ML estimates

1. monoclinic SnIrSr in C2/m, no. 12: ML-r²SCAN plasma energy ħω_p 2.99 eV
2. trigonal PtMo2SnFe4Al in P-3m1, no. 164: ML-r²SCAN plasma energy ħω_p 2.51 eV